Surrogate-model predictions

Within ML-predicted HSE06, $\mathrm{Sn_{i}}$ migration in magnesia in Fm$\bar{3}$m (rock-salt, q = 0) is found to have a migration barrier of 0.6 eV.

Diffusion of the $\mathrm{Nb_{Zr}}$-$\mathrm{V_{Zr}}$ complex in zirconium dioxide in P4$_2$/nmc (tetragonal, q = -3) was studied in ML-estimated HSE06, where its migration barrier equals 3.47 eV.

$\mathrm{B_{i}}$ migration in germania in P3$_1$21 (α-quartz, q = +3) was studied in ML-estimated r2SCAN, where its migration barrier equals 0.75 eV.

Within ML-predicted HSE06, $\mathrm{Cr_{i}}$ migration in hafnia in P2$_1$/c (monoclinic, q = +2) is found to have a migration barrier of 2.95 eV.

Within ML-predicted r2SCAN, $\mathrm{Pd_{i}}$ migration in zinc(II) selenide in F$\bar{4}$3m (zinc-blende, q = +1) is found to have a migration barrier of 0.26 eV.

Within ML-estimated r2SCAN, $\mathrm{P_{i}}$ migration in hafnium orthosilicate in I4$_1$/amd (zircon-type, q = +3) is found to have a migration barrier of 1.59 eV.

Within surrogate HSE06, Fe migration by the interstitial mechanism in TiO2 in I41/amd (anatase, charge +4) is found to have a migration barrier of 1.04 eV.

Diffusion of the $\mathrm{Zr_{B}}$-$\mathrm{V_{B}}$ complex in boron arsenide in F$\bar{4}$3m (zinc-blende, q = -2) was studied in ML-r2SCAN, where its migration barrier equals 3.88 eV.